Machine-learning estimates, not calculations

Within ML-estimated HSE06, one P atom in place of a host Si atom and the V_Si defect side by side in zinc-blende SiC is found to have a binding energy when E_F lies at mid-gap of 0.42 eV.

An extra Cu atom between lattice sites directly beside Al on the C sublattice in diamond was studied in ML-estimated HSE06, where its binding energy of the pair in charge state 0 equals 1.73 eV.